Approximate values: calculated results with some random noise added.

Note on the C(i)–P(C) pair in 4H-silicon carbide (P63mc) (remark: P_C–C_i(0) is lower with its parts further apart): transition level above valence band (0/-1) with approximate HSE06 is 2.59 eV.
The entry for the O(i)–Al(Si) pair in silicon records the approximate HSE06 transition level above valence band (+1/-1) as about 0.68 eV.
For the Li(i)–Mg(Si) pair in α-quartz silica, the approximate r²SCAN transition level above valence band (0/-1) is about 1.1 eV.
Note on the F(i)–S(O) pair in m-hafnium oxide (remark: S_O–F_i(+6) can rearrange into a lower defect; S_O–F_i(+6) may not be converged; S_O–F_i(+5) can rearrange into a lower defect; the host may rearrange around S_O–F_i(+5); S_O–F_i(+5) may not be converged; S_O–F_i can rearrange into a lower defect): transition level above valence band (+6/+5) with approximate r²SCAN is -0.53 eV.
